Values estimated by a neural network for possibly hypothetical materials:

ML-r2SCAN meta-GGA run on Al4 Na1 O20 Pb3 Sb3 (space group R3̄m, No. 166) finished: conduction-band effective mass = 0.36 m_e
ML-r2SCAN meta-GGA run on Sr3Zn2Ag3Sb3S11 (space group P4nc) finished: conduction-band effective mass = 0.48 m_e
ML-r2SCAN meta-GGA run on C5 Mg2 N16 Ti6 (space group Pnma, No. 62) finished: conduction-band effective mass = 2.00 m_e
ML-r²SCAN+rVV10 run on Cl6 Li1 Lu1 Rb2 (space group Fm3̄m, No. 225) finished: conduction-band effective mass = 1.35 m_e